Formula, Space group, Method, Bulk modulus B [GPa]
PdThTe2, P3m1, ML-DFT-r2SCAN, 32